All results below come from a machine-learned surrogate that estimates what the named method would give; none is a calculation or measurement. Some random noise has been added.

Going by estimated hybrid DFT (HSE06), the Eb for neutral pair from neutral constituents (isolated defects minus complex) for the Mn_{Ge}–Co_{i} complex in diamond-cubic Ge should be about 1.9 eV.
Modelling the Ruᵢ-Sb_Sc complex in C-type scandium sesquioxide with estimated hybrid DFT (HSE06), one finds that the binding energy of the complex (positive if bound) for neutral pair from neutral constituents is 0.60 eV.
If estimated hybrid DFT (HSE06) is used for the complex formed by arsenic on the oxygen site and interstitial boron in corundum (alumina), the resulting binding energy for neutral pair from neutral constituents (positive = bound) is 6.75 eV.
Checked the estimated hybrid DFT (HSE06) binding energy (> 0 is attractive) for neutral pair from neutral constituents for the Hf_Ge-Cd_Si complex in zinc blende Si0.5Ge0.5 (an ordered alloy) and got 0.7 eV.
We consider gold(001) bonded to rutile-type zinc fluoride (110) with an amount of C equivalent to 0.83 ML in between (remark: not checked against measurements), for which the estimated DFT (r2SCAN) relaxed work of separation (cost per unit area of detaching the film, with the impurity on the more favourable face) is about 0.2 J/m^2.
In this work, the binding energy (positive if they attract) (between neutral defects) for a barium dopant on a copper site next to a bismuth dopant on an oxygen site in cuprite (Cu2O) at the estimated hybrid DFT (HSE06) level is 0.42 eV.
For the F_Sb–Ta_i pair in GaSb-I, the binding energy of the complex (> 0 is attractive) for neutral pair from neutral constituents expected from estimated hybrid DFT (HSE06) is about 2.04 eV.
